Q: What does ML-r2SCAN give for Ca4Bi6O19 (I23) (remark: without LO-TO splitting)?
A: The maximum zone-center phonon frequency (no LO-TO splitting) is 656 cm-1.

Q: What does ML-r2SCAN+rVV10 give for orthorhombic BiTeI (bismuth tellurium iodide) (Immm) (remark: without LO-TO splitting)?
A: The maximum zone-center phonon frequency (no LO-TO splitting) is 150 cm-1.

Task: estimate the ML-r2SCAN+rVV10 result for trigonal Ca3 Se2 Te1 (P-3m1) (remark: without LO-TO splitting).
Answer: maximum zone-center phonon frequency (no LO-TO splitting) 247 cm-1

Task: estimate the ML-r2SCAN result for Nd3Si2O8Cl (P6322) (remark: without LO-TO splitting).
Answer: maximum zone-center phonon frequency (no LO-TO splitting) 1017 cm-1

Task: estimate the ML-r2SCAN result for monoclinic Ag1 Cr2 O8 Rb3 (C2) (remark: without LO-TO splitting).
Answer: maximum zone-center phonon frequency (no LO-TO splitting) 941 cm-1

Task: estimate the ML-r2SCAN+U result for MgSbO(PO4) (P-1) (remark: without LO-TO splitting).
Answer: maximum zone-center phonon frequency (no LO-TO splitting) 1123 cm-1

Task: estimate the ML-r2SCAN result for tetragonal Co1 Cu1 Pt6 (P4/mmm) (remark: without LO-TO splitting).
Answer: maximum zone-center phonon frequency (no LO-TO splitting) 219 cm-1

Q: What does ML-r2SCAN+rVV10 give for Rb2PbGe2S6 (C2/c) (remark: without LO-TO splitting)?
A: The maximum zone-center phonon frequency (no LO-TO splitting) is 429 cm-1.